ML-r2SCAN shifted to the HSE06 gap with spin–orbit coupling gives Hg9 K4 S3 Se12 Sn4 (P3m1, #156) a refractive index at 589 nm of 3.3.
ML-r2SCAN+rVV10 shifted to the HSE06 gap gives C7H15TbO10Zn (Pbam) a refractive index at 589 nm of 1.6.
ML-r2SCAN shifted to the HSE06 gap predicts that Ac1 Fe1 H6 Na1 (P3m1, #156) has a refractive index at 589 nm of 2.3.
ML-r2SCAN+U shifted to the HSE06 gap gives Bi1 Fe1 O6 Pb1 Ti1 (Pc, #7) a refractive index at 589 nm of 2.6.
ML-r2SCAN+U+rVV10 shifted to the HSE06 gap gives Br5 Rb1 Ti1 Tl1 (Pmmm, #47) a refractive index at 589 nm of 2.0.
ML-r2SCAN shifted to the HSE06 gap gives CsNb(BO3)2 (C2/c) a refractive index at 589 nm of 1.9.
ML-r2SCAN shifted to the HSE06 gap gives Cr2 Mg1 O8 Sn1 (P-3m1, #164) a refractive index at 589 nm of 2.4.
ML-r2SCAN+rVV10 shifted to the HSE06 gap gives C12H7Cl2NSr6 (P-3m1) a refractive index at 589 nm of 2.2.
ML-r2SCAN shifted to the HSE06 gap with spin–orbit coupling gives Au1 Ba1 Bi1 S3 (P2_1/m, #11) a refractive index at 589 nm of 3.4.
ML-r2SCAN+rVV10 shifted to the HSE06 gap predicts that BiOCl (bismuth(III) oxychloride) (P4/nmm, #129) has a refractive index at 589 nm of 2.4.
ML-r2SCAN shifted to the HSE06 gap predicts that Ba5 Cu2 Hg1 O13 Sr1 V2 (P2_1/c, #14) has a refractive index at 589 nm of 2.1.
ML-r2SCAN shifted to the HSE06 gap predicts that SbNb3(MnO4)6 (R3) has a refractive index at 589 nm of 2.6.
ML-r2SCAN+rVV10 shifted to the HSE06 gap predicts that Ag1 La1 Pb4 Se6 (I4_1/amd, #141) has a refractive index at 589 nm of 4.8.
ML-r2SCAN+U shifted to the HSE06 gap predicts that Ca1 O6 Sn1 Ti2 (P4_2mc, #105) has a refractive index at 589 nm of 2.5.
ML-r2SCAN shifted to the HSE06 gap predicts that Cu1 Na2 S6 Sn2 (C2/m, #12) has a refractive index at 589 nm of 2.6.
ML-r2SCAN shifted to the HSE06 gap predicts that Cs2 F7 Ga1 (C2/c, #15) has a refractive index at 589 nm of 1.5.
ML-r2SCAN+rVV10 shifted to the HSE06 gap gives S2 Te1 Tl1 (P1, #1) a refractive index at 589 nm of 3.8.
ML-r2SCAN+rVV10 shifted to the HSE06 gap predicts that Ba1 Bi2 F18 Os1 (P2/c, #13) has a refractive index at 589 nm of 1.7.
ML-r2SCAN+rVV10 shifted to the HSE06 gap predicts that Ba1 Br6 Ca1 Na2 (R3, #146) has a refractive index at 589 nm of 1.8.
ML-r2SCAN shifted to the HSE06 gap predicts that Mg1 S4 V2 (I4_122, #98) has a refractive index at 589 nm of 3.0.
ML-r2SCAN+rVV10 shifted to the HSE06 gap gives Tl7Bi8As16HSe48 (P-6m2) a refractive index at 589 nm of 4.5.
ML-r2SCAN shifted to the HSE06 gap gives Ca2 O14 Sb3 Sc3 (R-3m, #166) a refractive index at 589 nm of 1.9.
ML-r2SCAN shifted to the HSE06 gap gives As3 K1 Pb1 Se6 (Fdd2, #43) a refractive index at 589 nm of 3.6.
ML-r2SCAN shifted to the HSE06 gap predicts that Rb2CoGeF8 (Pm) has a refractive index at 589 nm of 1.4.